These calculated values have been blurred a little, so none is exact

According to approximate HSE, an As–N defect pair (As_Si–N_O) in quartz (silicon(IV) oxide) (#154) (remark: the host may rearrange around As_Si–N_O(-2)) has a transition level ε(0/-2) measured from the VBM of 6.46 eV.
At the approximate HSE level, Al on Si's site next to Al on Si's site in HfSiO4 (I41/amd) (remark: the host may rearrange around Al_Si–Al_Si(+2); the host may rearrange around Al_Si–Al_Si(+1)) shows a transition level ε(+2/+1) measured from the VBM of 0.16 eV.